crystal & space group & functional & Drude plasma energy ħΩ_p [eV] \\
\hline
Zr2Fe6Ni15Ag12 & P63/mcm & ML-DFT-r2SCAN & 3.34 \\
lanthanum rhenium silicide (LaRe₂Si₂) & Imma & ML-DFT-r2SCAN & 2.47 \\
lanthanum copper phosphide (LaCuP₂) & P4/nmm & ML-r²SCAN+rVV10 & 4.89 \\
intermetallic HfPdBa₆ & C2/m & ML-DFT-r2SCAN & 1.62 \\
Sr2CuB3Pd7Rh3 & P-6m2 & ML-DFT-r2SCAN & 3.39 \\
TaMo2Fe9 & R-3m & ML-DFT-r2SCAN & 2.71 \\
Au2NiIn & P4mm & ML-DFT-r2SCAN & 6.46 \\
Ti3Pd2Mn & P4/mmm & ML-DFT-r2SCAN & 3.97 \\
Li3Cu4Si2 & P-3m1 & ML-DFT-r2SCAN & 6.16 \\
intermetallic Ba₂Sc₂Al₅ & P4/mmm & ML-DFT-r2SCAN & 3.27 \\
intermetallic La₆RhZn₅ & Cmmm & ML-DFT-r2SCAN & 3.15 \\
K₆Sr₃ScIn₃Sb₇ & Pmc2₁ & ML-DFT-r2SCAN & 1.22 \\